MgSi₂Ni₄Ge₈Ru₄ (P-43m) by ML-r2SCAN meta-GGA -> avg. Im ε_inter for λ from 800 to 2500 nm 29.3
Al₂Cu₂NbZr (Amm2) by ML-r2SCAN meta-GGA -> interband imaginary permittivity ε″ at 1.5 eV 30.8
Mn₆SrGe₆ (P6/mmm) by ML-r2SCAN meta-GGA -> width of the photon-energy range with hyperbolic dispersion 0.000 eV
In₅Bi₃O₁₂ (C2/m) by ML-r2SCAN meta-GGA -> electronic polarizability 41.2 Å³ per formula unit
PdCoHf₂ (P4/mmm) by ML-r2SCAN meta-GGA -> light transmittance τv of a 10 nm layer 36.5 %
titanium ditelluride (TiTe₂) (I-42d) by ML-r2SCAN+rVV10 -> estimated lowest direct bandgap including spin-orbit interaction 0.35 eV
Li3Ba2NbN4 (C2/c) by ML-r2SCAN meta-GGA -> polaron-renormalized electron effective mass 2.33 m0
Cr₂NaN₃ (Cmc2₁), neutral V_N defect by ML-r2SCAN meta-GGA -> total magnetic moment change ΔM upon vacancy formation 1.250 Bohr magnetons
Al₄GaNaS₈ (P-42m) by ML-r2SCAN meta-GGA -> vibrational free energy at 1000 K -296 meV per atom
AgCoCa₃As₆O₂₀ (R-3m) by ML-HSE06 hybrid DFT -> refractive index n 1.88
Ga₂Na (P6₃/mmc) by ML-r2SCAN meta-GGA -> zero-point energy 23.5 meV per atom
Ag₄InScY₂S₈ (P1) by ML-r2SCAN meta-GGA -> universal anisotropy index A^U 1.14